Machine-learning estimates for known or invented materials

PbBi4O8 (lead bismuth oxide) [R-3m, No. 166], (10-14) surface plane; ML-r2SCAN+U; ionisation energy: 5.10 eV
CrInGeO6 [Amm2, No. 38]; ML-r2SCAN+U; unscreened plasma frequency: 0.59 eV
monolayer PtTe2 on VSe2; ML-r2SCAN+rVV10; energy per unit area to separate the interface into unrelaxed slabs: 0.32 J m⁻²
P63/mmc Ti3Al(0001) on Pbcm PbO(100); ML-r2SCAN+rVV10 with HSE06 band edges (remark: this method failed a lab check); Schottky barrier to the conduction band: 0.45 eV
pentatungsten trisilicide [P63/mcm, No. 193], tungsten vacancy diffusion, path: the easiest; ML-r2SCAN on a learned potential's paths; migration barrier E_m: 2.68 eV
Ca2NiP (calcium nickel phosphide) [Amm2, No. 38], (151) surface plane; ML-r²SCAN; surface formation energy: 0.79 J m⁻²
GaAs [P63mc], (0001) surface; ML-r2SCAN+rVV10; ionisation energy: 5.17 eV
SrRuSb (strontium ruthenium antimonide) [F-43m, No. 216], single Sb ↔ Sr site swap, charge: 0; ML-r²SCAN; energy cost of swapping two nearby atoms: 1.88 eV
SmY2Si2Rh [P4/mbm, No. 127], single Rh ↔ Si site swap, charge: 0; ML-r²SCAN; energy cost of swapping two nearby atoms: 1.37 eV
La0.5Y0.5Al0.25Sc0.75O3–LaYO3 heterointerface (substrate: SrTiO3(001)); an ML model of a dielectric-dependent hybrid with spin–orbit coupling (remark: this method failed a lab check); conduction band discontinuity ΔE_c (positive if higher in the second layer): 0.39 eV
CsOs16Si14Sb2 [Pmn21, No. 31]; ML-r²SCAN; heat of formation: -0.25 eV per atom
LiNTeO3F4 [P-1]; ML-HSE06; high-frequency dielectric constant: 2.34